ML estimates (not first-principles results).

RuCoF6 (P312) / ML-r2SCAN / largest spin magnetic moment in an atom-centered sphere: 2.58 Bohr magnetons
In2AcNp3O12 (C2/m) / ML-r2SCAN+U / largest spin magnetic moment in an atom-centered sphere: 1.60 Bohr magnetons
Ni-Pd compound NiPd5 (Pmmn) / ML-r2SCAN / largest spin magnetic moment in an atom-centered sphere: 1.14 Bohr magnetons
Be2VCrSn3Se9 (P4mm) / ML-r2SCAN+rVV10 / largest spin magnetic moment in an atom-centered sphere: 2.80 Bohr magnetons
nickel lead fluoride NiPb2F8 (C2/m) / ML-r2SCAN+U / largest spin magnetic moment in an atom-centered sphere: 1.75 Bohr magnetons
Pt-V-Al compound Pt2VAl (P4/mmm) / ML-r2SCAN / largest spin magnetic moment in an atom-centered sphere: 1.82 Bohr magnetons
Ca-Cu-Ga compound CaCu4Ga (P-6m2) / ML-r2SCAN / largest spin magnetic moment in an atom-centered sphere: 0.22 Bohr magnetons
BaCrP2O7 (P-1) / ML-r2SCAN+U / largest spin magnetic moment in an atom-centered sphere: 3.07 Bohr magnetons